Q: What does ML-r2SCAN+rVV10 give for cubic CdTe (110)/trigonal SrGeTeO6 (11-20) (remark: this method failed a lab check)?
A: The separation work is 0.74 J m⁻².

Task: estimate the ML-r2SCAN+rVV10 result for monoclinic BiVO4 (110)/tetragonal GeO2 (110), coincidence cell 3 (remark: this method failed a lab check).
Answer: separation work 0.78 J m⁻²

Q: What does ML-r2SCAN+rVV10 give for hexagonal Al5C3N (0001)/β-W (111) (remark: this method failed a lab check)?
A: The separation work is 3.01 J m⁻².

Task: estimate the ML-r2SCAN+rVV10 result for rhombohedral NiTiO3 (0001)/cubic AlSb (111)B (remark: this method failed a lab check).
Answer: separation work 1.69 J m⁻²

Task: estimate the ML-r2SCAN+rVV10 result for η′-Cu6Sn5 (110)/δ-Ni2Si (001) (remark: this method failed a lab check).
Answer: separation work 2.84 J m⁻²

Q: What does ML-r2SCAN+rVV10 give for tetragonal Hf3Te2 (001)/orthorhombic PtGe (001) (remark: this method failed a lab check)?
A: The separation work is 0.62 J m⁻².

Q: What does ML-r2SCAN+rVV10 give for P63/mcm Y5Ge3(0001) on P-3m1 MgBr2(0001) (remark: this method failed a lab check)?
A: The separation work is 0.39 J m⁻².

Task: estimate the ML-r2SCAN+rVV10 result for cubic Laves phase YNi2 (111)/orthorhombic PbZrO3 (001) (remark: this method failed a lab check).
Answer: separation work 2.67 J m⁻²

Task: estimate the ML-r2SCAN+rVV10 result for perovskite Ti3AlN (100)/tetragonal InGaP2 (100) [zincblende (110)] (remark: this method failed a lab check).
Answer: separation work 2.11 J m⁻²

Task: estimate the ML-r2SCAN+rVV10 result for I4/mcm Mo5Si3(100) on P4/nmm WO3(001) (remark: this method failed a lab check).
Answer: separation work 1.86 J m⁻²

Q: What does ML-r2SCAN+rVV10 give for tetragonal Ba2Nb5O9 (001)/tetragonal CuGaSe2 (101) (remark: this method failed a lab check)?
A: The separation work is 0.84 J m⁻².

Q: What does ML-r2SCAN+rVV10 give for α-Al (110)/tetragonal Ba2OTe (001) (remark: this method failed a lab check)?
A: The separation work is 0.50 J m⁻².

Task: estimate the ML-r2SCAN+rVV10 result for orthorhombic BaB2Se6 (001)/tetragonal Sr4As2O (001) (remark: this method failed a lab check).
Answer: separation work 0.49 J m⁻²

Q: What does ML-r2SCAN+rVV10 give for Cu3Au-type PaIr3 (110)/monoclinic ScNbO4 (110) (remark: this method failed a lab check)?
A: The separation work is 1.95 J m⁻².

Q: What does ML-r2SCAN+rVV10 give for hexagonal CdSe (10-10)/α-GaGeTe (0001) (remark: this method failed a lab check)?
A: The separation work is 0.24 J m⁻².

Q: What does ML-r2SCAN+rVV10 give for Pnma CaTiO3(001) on Fm-3m CaS(100) (remark: this method failed a lab check)?
A: The separation work is 0.82 J m⁻².

Task: estimate the ML-r2SCAN+rVV10 result for tetragonal Sr3Ti2O7 (001)/tetragonal SnO2 (110) (remark: this method failed a lab check).
Answer: separation work 0.93 J m⁻²

Q: What does ML-r2SCAN+rVV10 give for AlB2-type YSi2 (10-10)/cubic GaAs (100), coincidence cell 2 (remark: this method failed a lab check)?
A: The separation work is 1.62 J m⁻².

Task: estimate the ML-r2SCAN+rVV10 result for zinc-blende ZnTe (110)/defect chalcopyrite ZnIn2Se4 (001) (remark: this method failed a lab check).
Answer: separation work 0.45 J m⁻²

Task: estimate the ML-r2SCAN+rVV10 result for I4/mmm PbF4(001) on Pbcn CaB2O4(001) (remark: this method failed a lab check).
Answer: separation work 0.60 J m⁻²

Q: What does ML-r2SCAN+rVV10 give for Fm-3m Al(110) on Pm-3m NbRh3(110) (remark: this method failed a lab check)?
A: The separation work is 5.28 J m⁻².

Q: What does ML-r2SCAN+rVV10 give for orthorhombic SrH2 (001)/grossite CaAl4O7 (110) (remark: this method failed a lab check)?
A: The separation work is 1.79 J m⁻².

Q: What does ML-r2SCAN+rVV10 give for Pm-3n Nb3Ge(100) on Pnma Cd2GeAs4(001) (remark: this method failed a lab check)?
A: The separation work is 2.54 J m⁻².

Task: estimate the ML-r2SCAN+rVV10 result for orthorhombic Pt2Ge3 (100)/cubic BaMoO3 (100) (remark: this method failed a lab check).
Answer: separation work 1.79 J m⁻²

Q: What does ML-r2SCAN+rVV10 give for rhombohedral Al2O3 (0001)/trigonal BaMg2Bi2 (0001), coincidence cell 2 (remark: this method failed a lab check)?
A: The separation work is 1.86 J m⁻².

Task: estimate the ML-r2SCAN+rVV10 result for orthorhombic TaNi3 (100)/monoclinic ZrO2 (110) (remark: this method failed a lab check).
Answer: separation work 2.07 J m⁻²

Q: What does ML-r2SCAN+rVV10 give for trigonal SnS2 (0001)/fcc Cu (100), coincidence cell 2 (remark: this method failed a lab check)?
A: The separation work is 1.86 J m⁻².

Task: estimate the ML-r2SCAN+rVV10 result for orthorhombic PtSi (100)/chalcopyrite-type CuPN2 (101) (remark: this method failed a lab check).
Answer: separation work 2.77 J m⁻²

Task: estimate the ML-r2SCAN+rVV10 result for zinc-blende ZnTe (110)/rhombohedral Ga7Te10 (01-12) (remark: this method failed a lab check).
Answer: separation work 0.38 J m⁻²

Task: estimate the ML-r2SCAN+rVV10 result for I4/mmm In(110) on Fm-3m HoAs(100) (remark: this method failed a lab check).
Answer: separation work 0.87 J m⁻²

Task: estimate the ML-r2SCAN+rVV10 result for hexagonal MoSe2 (0001)/cubic TaIr3 (100) (remark: this method failed a lab check).
Answer: separation work 1.74 J m⁻²

Task: estimate the ML-r2SCAN+rVV10 result for orthorhombic BaGeO3 (001)/tetragonal ZnAs2 (110) (remark: this method failed a lab check).
Answer: separation work 0.67 J m⁻²